Formula & Theory & Remark & Result \\
\hline
SrSnO3/Ba0.5Ca0.5HfO3 on PbSnO3(001) & an ML model of a dielectric-dependent hybrid+SOC & this method failed a lab check & VBO (SrSnO$_{3}$ − Ba$_{0.5}$Ca$_{0.5}$HfO$_{3}$) -0.1 eV \\
SrSnO$_{3}$/Ba$_{0.5}$Ca$_{0.5}$HfO$_{3}$ heterostructure, strained to YAl$_{0.5}$Lu$_{0.5}$O$_{3}$ (001) & an ML model of a dielectric-dependent hybrid+SOC & this method failed a lab check & VBO (SrSnO$_{3}$ − Ba$_{0.5}$Ca$_{0.5}$HfO$_{3}$) -0.4 eV \\
La$_{0.5}$Bi$_{0.5}$Al$_{0.5}$Sc$_{0.5}$O$_{3}$/La$_{0.5}$Y$_{0.5}$ScO$_{3}$ heterostructure, strained to LaGaO$_{3}$ (001) & an ML model of a dielectric-dependent hybrid+SOC & this method failed a lab check & VBO (La$_{0.5}$Bi$_{0.5}$Al$_{0.5}$Sc$_{0.5}$O$_{3}$ − La$_{0.5}$Y$_{0.5}$ScO$_{3}$) 0.6 eV \\
Sr$_{0.5}$Pb$_{0.5}$HfO$_{3}$/La$_{0.5}$Y$_{0.5}$ScO$_{3}$ heterostructure, strained to SrTiO$_{3}$ (001) & an ML model of a dielectric-dependent hybrid+SOC & this method failed a lab check & VBO (Sr$_{0.5}$Pb$_{0.5}$HfO$_{3}$ − La$_{0.5}$Y$_{0.5}$ScO$_{3}$) 0.8 eV \\
NaSbO$_{3}$/SrSnO$_{3}$ heterostructure, strained to Ba$_{0.5}$Sr$_{0.5}$TiO$_{3}$ (001) & an ML model of a dielectric-dependent hybrid+SOC & this method failed a lab check & VBO (NaSbO$_{3}$ − SrSnO$_{3}$) 0.0 eV \\
LaScO$_{3}$/SrZr$_{0.75}$Hf$_{0.25}$O$_{3}$ heterostructure, strained to SrHf$_{0.25}$Ti$_{0.75}$O$_{3}$ (001) & an ML model of a dielectric-dependent hybrid+SOC & this method failed a lab check & VBO (LaScO$_{3}$ − SrZr$_{0.75}$Hf$_{0.25}$O$_{3}$) 0.5 eV \\
Ba0.5Sr0.5Hf0.5Ti0.5O3/Sr0.5Pb0.5Hf0.75Ti0.25O3 on CaTiO3(001) & an ML model of a dielectric-dependent hybrid+SOC & this method failed a lab check & VBO (Ba$_{0.5}$Sr$_{0.5}$Hf$_{0.5}$Ti$_{0.5}$O$_{3}$ − Sr$_{0.5}$Pb$_{0.5}$Hf$_{0.75}$Ti$_{0.25}$O$_{3}$) -1.3 eV \\
β-Al$_{0.75}$Ga$_{1.25}$O$_{3}$/β-Al$_{0.75}$In$_{0.5}$Ga$_{0.75}$O$_{3}$ heterostructure, strained to β-Al$_{0.5}$Ga$_{1.5}$O$_{3}$ (001) & an ML model of a dielectric-dependent hybrid+SOC & this method failed a lab check & VBO (β-Al$_{0.75}$Ga$_{1.25}$O$_{3}$ − β-Al$_{0.75}$In$_{0.5}$Ga$_{0.75}$O$_{3}$) -0.2 eV \\
PbTiO$_{3}$/Ba$_{0.5}$Pb$_{0.5}$TiO$_{3}$ heterostructure, strained to KTaO$_{3}$ (001) & an ML model of a dielectric-dependent hybrid+SOC & this method failed a lab check & VBO (PbTiO$_{3}$ − Ba$_{0.5}$Pb$_{0.5}$TiO$_{3}$) 0.3 eV \\
Ba$_{0.5}$Sr$_{0.5}$TiO$_{3}$/YScO$_{3}$ heterostructure, strained to K$_{0.5}$Ag$_{0.5}$TaO$_{3}$ (001) & an ML model of a dielectric-dependent hybrid+SOC & this method failed a lab check & VBO (Ba$_{0.5}$Sr$_{0.5}$TiO$_{3}$ − YScO$_{3}$) 0.3 eV \\
SrZr$_{0.75}$Hf$_{0.25}$O$_{3}$/Ba$_{0.5}$Ca$_{0.5}$ZrO$_{3}$ heterostructure, strained to BaSn$_{0.25}$Ti$_{0.75}$O$_{3}$ (001) & an ML model of a dielectric-dependent hybrid+SOC & this method failed a lab check & VBO (SrZr$_{0.75}$Hf$_{0.25}$O$_{3}$ − Ba$_{0.5}$Ca$_{0.5}$ZrO$_{3}$) 0.0 eV \\
SrTiO$_{3}$/AgTaO$_{3}$ heterostructure, strained to SrTiO$_{3}$ (001) & an ML model of a dielectric-dependent hybrid+SOC & this method failed a lab check & VBO (SrTiO$_{3}$ − AgTaO$_{3}$) -0.3 eV \\
SrSnO3/YInO3 on BaSn0.5Ge0.5O3(001) & an ML model of a dielectric-dependent hybrid+SOC & this method failed a lab check & VBO (SrSnO$_{3}$ − YInO$_{3}$) -0.8 eV \\
KNb0.75Sb0.25O3/SrTiO3 on SrTiO3(001) & an ML model of a dielectric-dependent hybrid+SOC & this method failed a lab check & VBO (KNb$_{0.75}$Sb$_{0.25}$O$_{3}$ − SrTiO$_{3}$) -0.6 eV \\
β-Al$_{0.5}$In$_{0.25}$Ga$_{1.25}$O$_{3}$/β-Al$_{0.75}$In$_{0.25}$GaO$_{3}$ heterostructure, strained to β-Al$_{0.25}$Ga$_{1.75}$O$_{3}$ (010) & an ML model of a dielectric-dependent hybrid+SOC & this method failed a lab check & VBO (β-Al$_{0.5}$In$_{0.25}$Ga$_{1.25}$O$_{3}$ − β-Al$_{0.75}$In$_{0.25}$GaO$_{3}$) 0.1 eV \\
β-Al$_{0.75}$Ga$_{1.25}$O$_{3}$/β-Al$_{1.5}$Ga$_{0.5}$O$_{3}$ heterostructure, strained to β-Al$_{0.5}$In$_{0.25}$Ga$_{1.25}$O$_{3}$ (010) & an ML model of a dielectric-dependent hybrid+SOC & this method failed a lab check & VBO (β-Al$_{0.75}$Ga$_{1.25}$O$_{3}$ − β-Al$_{1.5}$Ga$_{0.5}$O$_{3}$) 0.2 eV \\
Ba0.5Ca0.5HfO3/La0.5Bi0.5In0.5Y0.5O3 on KNbO3(001) & an ML model of a dielectric-dependent hybrid+SOC & this method failed a lab check & VBO (Ba$_{0.5}$Ca$_{0.5}$HfO$_{3}$ − La$_{0.5}$Bi$_{0.5}$In$_{0.5}$Y$_{0.5}$O$_{3}$) -1.3 eV \\
β-Al$_{0.5}$In$_{0.5}$GaO$_{3}$/β-AlIn$_{0.5}$Ga$_{0.5}$O$_{3}$ heterostructure, strained to β-AlIn$_{0.25}$Ga$_{0.75}$O$_{3}$ (001) & an ML model of a dielectric-dependent hybrid+SOC & this method failed a lab check & VBO (β-Al$_{0.5}$In$_{0.5}$GaO$_{3}$ − β-AlIn$_{0.5}$Ga$_{0.5}$O$_{3}$) 0.2 eV \\
BaTiO$_{3}$/K$_{0.5}$Na$_{0.5}$NbO$_{3}$ heterostructure, strained to PrScO$_{3}$ (001) & an ML model of a dielectric-dependent hybrid+SOC & this method failed a lab check & VBO (BaTiO$_{3}$ − K$_{0.5}$Na$_{0.5}$NbO$_{3}$) 0.1 eV \\
Ba$_{0.5}$Pb$_{0.5}$ZrO$_{3}$/SrZr$_{0.5}$Hf$_{0.5}$O$_{3}$ heterostructure, strained to KTaO$_{3}$ (001) & an ML model of a dielectric-dependent hybrid+SOC & this method failed a lab check & VBO (Ba$_{0.5}$Pb$_{0.5}$ZrO$_{3}$ − SrZr$_{0.5}$Hf$_{0.5}$O$_{3}$) 1.1 eV \\
La$_{0.5}$Y$_{0.5}$ScO$_{3}$/BaSn$_{0.25}$Ti$_{0.75}$O$_{3}$ heterostructure, strained to SrSnO$_{3}$ (001) & an ML model of a dielectric-dependent hybrid+SOC & this method failed a lab check & VBO (La$_{0.5}$Y$_{0.5}$ScO$_{3}$ − BaSn$_{0.25}$Ti$_{0.75}$O$_{3}$) 0.0 eV \\
AgNbO$_{3}$/PbTiO$_{3}$ heterostructure, strained to KNbO$_{3}$ (001) & an ML model of a dielectric-dependent hybrid+SOC & this method failed a lab check & VBO (AgNbO$_{3}$ − PbTiO$_{3}$) -0.3 eV \\
AgTa$_{0.75}$Sb$_{0.25}$O$_{3}$/Ca$_{0.5}$Pb$_{0.5}$Sn$_{0.75}$Ge$_{0.25}$O$_{3}$ heterostructure, strained to SrTiO$_{3}$ (001) & an ML model of a dielectric-dependent hybrid+SOC & this method failed a lab check & VBO (AgTa$_{0.75}$Sb$_{0.25}$O$_{3}$ − Ca$_{0.5}$Pb$_{0.5}$Sn$_{0.75}$Ge$_{0.25}$O$_{3}$) -0.5 eV \\
β-Al0.5Ga1.5O3/β-Al0.75In0.5Ga0.75O3 on β-Al0.5Ga1.5O3(001) & an ML model of a dielectric-dependent hybrid+SOC & this method failed a lab check & VBO (β-Al$_{0.5}$Ga$_{1.5}$O$_{3}$ − β-Al$_{0.75}$In$_{0.5}$Ga$_{0.75}$O$_{3}$) -0.2 eV \\
β-Al0.75Ga1.25O3/β-Al1.25Ga0.75O3 on β-Ga2O3(001) & an ML model of a dielectric-dependent hybrid+SOC & this method failed a lab check & VBO (β-Al$_{0.75}$Ga$_{1.25}$O$_{3}$ − β-Al$_{1.25}$Ga$_{0.75}$O$_{3}$) 0.1 eV \\
AgNbO$_{3}$/LaAlO$_{3}$ heterostructure, strained to SrHf$_{0.5}$Ge$_{0.5}$O$_{3}$ (001) & an ML model of a dielectric-dependent hybrid+SOC & this method failed a lab check & VBO (AgNbO$_{3}$ − LaAlO$_{3}$) 0.8 eV \\
LaScO$_{3}$/KTaO$_{3}$ heterostructure, strained to K$_{0.5}$Na$_{0.5}$NbO$_{3}$ (001) & an ML model of a dielectric-dependent hybrid+SOC & this method failed a lab check & VBO (LaScO$_{3}$ − KTaO$_{3}$) 0.2 eV \\
BiGaO$_{3}$/PbHf$_{0.5}$Ge$_{0.5}$O$_{3}$ heterostructure, strained to SrTiO$_{3}$ (001) & an ML model of a dielectric-dependent hybrid+SOC & this method failed a lab check & VBO (BiGaO$_{3}$ − PbHf$_{0.5}$Ge$_{0.5}$O$_{3}$) 0.1 eV \\
β-Ga$_{2}$O$_{3}$/β-Al$_{0.25}$Ga$_{1.75}$O$_{3}$ heterostructure, strained to β-Al$_{0.5}$In$_{0.5}$GaO$_{3}$ (010) & an ML model of a dielectric-dependent hybrid+SOC & this method failed a lab check & VBO (β-Ga$_{2}$O$_{3}$ − β-Al$_{0.25}$Ga$_{1.75}$O$_{3}$) 0.0 eV \\
La$_{0.5}$Bi$_{0.5}$Al$_{0.25}$Sc$_{0.75}$O$_{3}$/NaSbO$_{3}$ heterostructure, strained to Na$_{0.5}$Ag$_{0.5}$Ta$_{0.5}$Nb$_{0.5}$O$_{3}$ (001) & an ML model of a dielectric-dependent hybrid+SOC & this method failed a lab check & VBO (La$_{0.5}$Bi$_{0.5}$Al$_{0.25}$Sc$_{0.75}$O$_{3}$ − NaSbO$_{3}$) 1.6 eV \\
KTa$_{0.75}$Nb$_{0.25}$O$_{3}$/NaNbO$_{3}$ heterostructure, strained to KTa$_{0.75}$Nb$_{0.25}$O$_{3}$ (001) & an ML model of a dielectric-dependent hybrid+SOC & this method failed a lab check & VBO (KTa$_{0.75}$Nb$_{0.25}$O$_{3}$ − NaNbO$_{3}$) -0.2 eV \\
Ba$_{0.5}$Sr$_{0.5}$Hf$_{0.5}$Sn$_{0.5}$O$_{3}$/PbZr$_{0.5}$Hf$_{0.5}$O$_{3}$ heterostructure, strained to Ba$_{0.5}$Sr$_{0.5}$ZrO$_{3}$ (001) & an ML model of a dielectric-dependent hybrid+SOC & this method failed a lab check & VBO (Ba$_{0.5}$Sr$_{0.5}$Hf$_{0.5}$Sn$_{0.5}$O$_{3}$ − PbZr$_{0.5}$Hf$_{0.5}$O$_{3}$) -1.2 eV \\